Calculated results with some random noise added

At the approximate hybrid DFT (HSE06) level, the Ge_Al-H_i complex in aluminum nitride (AlN) shows a (2+/0) defect level above the top of the valence band of 2.24 eV.
At the approximate hybrid DFT (HSE06) level, the Cl_O-Ge_Al complex in alpha-alumina (R-3c) shows a (0/1-) defect level above the top of the valence band of 7.11 eV.
According to approximate hybrid DFT (HSE06), the W_Hf-Zr_Hf complex in m-hafnium oxide has a (2+/1+) defect level above the top of the valence band of 2.73 eV.
According to approximate hybrid DFT (HSE06), the Ca_Ga-Va_Ga complex in monoclinic gallium oxide (remark: Ca_Ga–v_Ga(+3) can rearrange into a lower defect; the host may rearrange around Ca_Ga–v_Ga(+3); Ca_Ga–v_Ga(0) can rearrange into a lower defect; Ca_Ga–v_Ga can rearrange into a lower defect) has a (3+/0) defect level above the top of the valence band of 0.49 eV.
At the approximate hybrid DFT (HSE06) level, the N_O-Sr_Zr complex in m-zirconia (remark: N_O–Sr_Zr(+5) may not be converged) shows a (5+/3+) defect level above the top of the valence band of 0.38 eV.
At the approximate hybrid DFT (HSE06) level, P on Se's site next to Re on W's site in 2H-WSe2 (P63/mmc) (remark: at or just beyond a band edge in HSE06) shows a (0/1-) defect level above the top of the valence band of 1.38 eV.
At the approximate hybrid DFT (HSE06) level, the C_i-O_i complex in silicon (Si) shows a (1+/0) defect level above the top of the valence band of 0.28 eV.
At the approximate hybrid DFT (HSE06) level, the B_Be-Va_O complex in wurtzite beryllium oxide (remark: B_Be–v_O can rearrange into a lower defect) shows a (3+/1+) defect level above the top of the valence band of 3.38 eV.